Estimates for ideal, clean interfaces

Task: estimate the ML-predicted r2SCAN+rVV10 result for the CuAu(101)/C40-type NbSi2(11−21) interface (remark: this method has passed no lab check, and failed one on pairs that react).
Answer: work of separation 2.82 J/m²

Task: estimate the ML-predicted r2SCAN+rVV10 result for Pd3Sn(110) (Pm-3m) on a Gd3BiO3(100) (C2/m) substrate (remark: this method failed a lab check: work of separation).
Answer: work of separation 2.23 J/m²

Q: What does ML-predicted r2SCAN+rVV10 give for Co2MnSi(111) (Fm-3m) on a Ti2InN(0001) (P63/mmc) substrate?
A: The work of separation is 4.72 J/m².

Q: What does ML-predicted r2SCAN+rVV10 give for Bi2O2Se(112) (I4/mmm) on a KrF2(112) (I4/mmm) substrate?
A: The work of separation is 1.56 J/m².

Q: What does ML-predicted r2SCAN+rVV10 give for Ni3Sn4(100) (C2/m) on a HfZrO4(101) (P-1) [baddeleyite (-101)] substrate (remark: this method failed a lab check: work of separation)?
A: The work of separation is 1.27 J/m².

Task: estimate the ML-predicted r2SCAN+rVV10 result for Nb5B6(010) (Cmmm) on a GaSe(0001) (P-6m2) substrate (remark: this method failed a lab check: work of separation).
Answer: work of separation 1.59 J/m²

Task: estimate the ML-predicted r2SCAN+rVV10 result for ThN(100) (Fm-3m) on a CaSnO3(010) (Pnma) substrate (remark: this method failed a lab check: work of separation).
Answer: work of separation 3.39 J/m²

Q: What does ML-predicted r2SCAN+rVV10 give for Y3Ge4(001) (Cmcm) on a TiAlN2(001) (P4/mmm) [rock salt (100)] substrate?
A: The work of separation is 1.47 J/m².

Task: estimate the ML-predicted r2SCAN+rVV10 result for Fm-3m AcH2(110) on P-4m2 InGaP2(112) [zincblende (110)] (remark: this method failed a lab check: work of separation).
Answer: work of separation 1.62 J/m²

Q: What does ML-predicted r2SCAN+rVV10 give for Im-3m W(100) on Pm-3m TmTl(111)?
A: The work of separation is 3.21 J/m².

Task: estimate the ML-predicted r2SCAN+rVV10 result for HfO2(110) (Pca21) on a Sr4P2O(001) (I4/mmm) substrate.
Answer: work of separation 2 J/m²

Q: What does ML-predicted r2SCAN+rVV10 give for ZrSi(001) (Cmcm) on a B13C2(0001) (R-3m) substrate?
A: The work of separation is 3.19 J/m².

Task: estimate the ML-predicted r2SCAN+rVV10 result for SrNb4O6(001) (P4/mmm) on a Mo2N(100) (I41/amd) substrate.
Answer: work of separation 2.43 J/m²

Q: What does ML-predicted r2SCAN+rVV10 give for PtO2(100) (Pnnm) on a CuInTe2(110) (I-42d) substrate?
A: The work of separation is 1.48 J/m².

Task: estimate the ML-predicted r2SCAN+rVV10 result for Pm-3m NiAl(111) on Fm-3m Al(100).
Answer: work of separation 3.46 J/m²

Task: estimate the ML-predicted r2SCAN+rVV10 result for Cu3Ge(001) (Pmmn) on a Hf2Si(211) (I4/mcm) substrate.
Answer: work of separation 3.3 J/m²

Task: estimate the ML-predicted r2SCAN+rVV10 result for NbB2(10-11) (P6/mmm) on a Ho(10-10) (P63/mmc) substrate.
Answer: work of separation 3.33 J/m²

Q: What does ML-predicted r2SCAN+rVV10 give for Fe(110) (Im-3m) on a NdS2(100) (P21/c) substrate (remark: this method failed a lab check: work of separation)?
A: The work of separation is 1.92 J/m².

Q: What does ML-predicted r2SCAN+rVV10 give for Pm-3m TmAu(110) on Fm-3m RbBr(100) (remark: this method failed a lab check: work of separation)?
A: The work of separation is 0.49 J/m².

Q: What does ML-predicted r2SCAN+rVV10 give for the Mo(110)/Sc-terminated aluminium diboride-type ScB2(11−21) interface (remark: this method has passed no lab check, and failed one on pairs that react)?
A: The work of separation is 2.81 J/m².

Task: estimate the ML-predicted r2SCAN+rVV10 result for CdZnTe2(112) (P-4m2) [zincblende (110)] on a CuAlTe2(001) (I-42d) substrate.
Answer: work of separation 0.42 J/m²

Task: estimate the ML-predicted r2SCAN+rVV10 result for Ru(0001) (P63/mmc) on a Mo3Si(111) (Pm-3n) substrate.
Answer: work of separation 4.99 J/m²

Task: estimate the ML-predicted r2SCAN+rVV10 result for Na(110) (Im-3m) on a BaCu2O2(100) (I41/amd) substrate (remark: this method failed a lab check: work of separation).
Answer: work of separation 0.71 J/m²

Q: What does ML-predicted r2SCAN+rVV10 give for TaB2(10-12) (P6/mmm) on a Ti5Si4(001) (P41212) substrate?
A: The work of separation is 4.03 J/m².

Q: What does ML-predicted r2SCAN+rVV10 give for K2Pt(110) (Fm-3m) on a HfSe3(001) (P21/m) substrate?
A: The work of separation is 0.83 J/m².

Task: estimate the ML-predicted r2SCAN+rVV10 result for Pm-3m ZrRh3(110) on Pnma LaCrO3(001) (remark: this method failed a lab check: work of separation).
Answer: work of separation 2.46 J/m²

Task: estimate the ML-predicted r2SCAN+rVV10 result for P63mc InN(11-20) on Fm-3m HgF2(110).
Answer: work of separation 1.88 J/m²

Task: estimate the ML-predicted r2SCAN+rVV10 result for AlN(0001)A (P63mc) on a MgSiAs2(100) (I-42d) substrate.
Answer: work of separation 3.65 J/m²

Q: What does ML-predicted r2SCAN+rVV10 give for Y5Si3(0001) (P63/mcm) on a Li3P(10-10) (P63/mmc) substrate (remark: this method failed a lab check: work of separation)?
A: The work of separation is 1.4 J/m².

Q: What does ML-predicted r2SCAN+rVV10 give for K2Se3(100) (Cmc21) on a HfSe3(10-1) (P21/m) substrate?
A: The work of separation is 0.36 J/m².

Q: What does ML-predicted r2SCAN+rVV10 give for Sc5Si3(10-10) (P63/mcm) on a TiRu(111) (Pm-3m) substrate?
A: The work of separation is 4.3 J/m².

Q: What does ML-predicted r2SCAN+rVV10 give for BaSrTi2O6(100) (I4mm) [perovskite (110)] on a Bi2SiO5(100) (Cmc21) substrate?
A: The work of separation is 1.34 J/m².